Estimates, from a fitted model

Columns: ML-estimated volume per atom [Å³ per atom]; ML-estimated incompressibility [GPa]; ML-estimated formation energy [eV/at.]; ML-estimated highest phonon frequency [cm^-1]
ScRh2Si = 14.54 200 -1.11 360
Cd1.95Ca0.05SiO3F2 = 12.45 100 -2.48 970
orthorhombic Rb2RuOCl5N (No. 19) = 25.8 13 -1.24 1100
AgNH2 = 11.26 25 0.08 2900
NaSrMoClO4 = 17.08 42 -2.46 870
SrCd2Bi2 = 31.5 39 -0.42 120
ZnSiTeO6 = 10.47 150 -1.95 820
CsRb6LiTeO6 = 23.6 25 -1.56 660
NaAl3P2Se10 = 26.0 25 -0.70 520
Ba2NiMn2O7 = 13.02 110 -2.35 680
Ce2Co5FeSn2 = 16.29 120 -0.37 260
SmBi2Br0.4Cl0.6O4 = 17.19 74 -2.14 540
CdH4K2O10S2 = 12.08 29 -1.59 2500
Y3Cu3Sb4 = 21.7 80 -0.82 210
Yb2CuPtO6 = 11.71 160 -2.18 660
Cs3Cr11H9N3 = 13.37 48 -0.25 1600
TcTeO3 = 15.72 50 -1.22 770
Sc2Ni = 18.94 80 -0.38 250
BaCu2Si2 = 19.26 69 -0.34 330
NaTiVO5 = 12.66 78 -2.73 960
triclinic C6CdF5N8 (No. 2) = 14.10 11 -0.33 2400
CaCuC3H9ClO = 10.28 23 -0.52 3000
B3.92NAl0.08 = 7.65 190 -0.42 1300
BrAsSe = 27.3 17 -0.30 280